Machine-learning estimates for possibly hypothetical materials (not first-principles results)

formula  symmetry  case  functional  VBM depth below vacuum [eV]
TiCO4  P3121  (01-12) surface  ML-r²SCAN  8.10
orthorhombic Rb2CeNi3S6(110) surface  Fmmm, #69  -  ML-r²SCAN  4.39
rhombohedral Na3Ga2N3(0001) surface  R-3m, #166  -  ML-r²SCAN  2.04
monoclinic Cu8Ga7PO16(120) surface  C2/m, #12  -  ML-r²SCAN  4.83
trigonal CaHfTeO6(0001) surface  P312, #149  -  ML-r2SCAN+U  5.91
tetragonal Th4NpS10(110) surface  I4/m, #87  -  ML-r²SCAN  5.81
rhombohedral GeSb2Se4(01-18) surface  R-3m, #166  -  ML-r2SCAN+D4  4.92
orthorhombic Cu2Y2O5(120) surface  Pna21, #33  -  ML-r²SCAN  4.34